Machine-learning estimates, not calculations

formula  functional  remark  ideal work of separation [J m-2]
Fm-3m CaF2(111) on Fm-3m Li2Se(111)  surrogate r2SCAN+rVV10  -  0.34
hexagonal WC(10-10) grown on tetragonal Mn3Ga(001)  surrogate r2SCAN+rVV10  -  4.4
hexagonal Cr2AlC(0001) grown on hexagonal LaZn5(0001)  surrogate r2SCAN+rVV10  -  4.07
cubic LaTe(100) grown on trigonal SrMg2N2(0001)  surrogate r2SCAN+rVV10  this method failed a lab check: work of separation  0.87
Fd-3m HfMo2(110) on I-42d CuAlS2(110)  surrogate r2SCAN+rVV10  this method failed a lab check: work of separation  2.77
cubic LaMg(100) grown on hexagonal Al5C3N(0001)  surrogate r2SCAN+rVV10  this method failed a lab check: work of separation  1.33
R-3m Sr3V2O8(01-12) on Fm-3m K2Pt(110)  surrogate r2SCAN+rVV10  -  1.01
I4/m Zr5Te4(100) on P21/m ZrSe3(101)  surrogate r2SCAN+rVV10  this method failed a lab check: work of separation  0.46
hexagonal MgB2(10-11) grown on NaCl-type LiH(100)  surrogate r2SCAN+rVV10  this method failed a lab check: work of separation  0.97
Ag(001) on Sn-ended CaSnO3(010) (orthorhombic perovskite structure)  surrogate r2SCAN+rVV10  this method failed a lab check: a work of adhesion's change between two substrates  1.22
Cmcm Fe3Al2Si4(010) on Cmcm FeAl6(100)  surrogate r2SCAN+rVV10  -  2.89
orthorhombic Ba3P4(010) grown on cubic BaS(100)  surrogate r2SCAN+rVV10  -  0.47
cubic CoAl(100) grown on tetragonal TiAl(110)  surrogate r2SCAN+rVV10  -  6.61
bcc Na(100) grown on fcc Pt(111)  surrogate r2SCAN+rVV10  -  2.11
tetragonal Bi2O2Se(112) grown on cubic ZnSe(110)  surrogate r2SCAN+rVV10  -  0.48
tetragonal TiAlN2(001) [rock salt (100)] grown on cubic GeTe(100)  surrogate r2SCAN+rVV10  this method failed a lab check: work of separation  1.49
orthorhombic perovskite-type YAlO3(100)–TiN(001) interface  surrogate r2SCAN+rVV10  this method failed a lab check: a work of adhesion's change between two substrates  1.4
tetragonal Ta2Ni(110) grown on hexagonal Zr(0001)  surrogate r2SCAN+rVV10  -  4.58
cubic Ca(111) grown on orthorhombic ZrPtGe(001)  surrogate r2SCAN+rVV10  -  2.79
AlB2-type YSi2(11-20) grown on cubic PtAl(110)  surrogate r2SCAN+rVV10  -  2.74
Fm-3m PbTe(110) on I-42m Cu2ZnGeS4(110)  surrogate r2SCAN+rVV10  -  0.48
B-terminated aluminium diboride-type YB2(0001)–Zn(0001) interface  surrogate r2SCAN+rVV10  this method has passed no lab check, and failed one on pairs that react  2.75
orthorhombic Ag3Sn(021) grown on orthorhombic BeSiN2(100)  surrogate r2SCAN+rVV10  this method failed a lab check: work of separation  1.66
C15 NdMg2(111) grown on cubic Laves phase YPt2(110)  surrogate r2SCAN+rVV10  -  3.06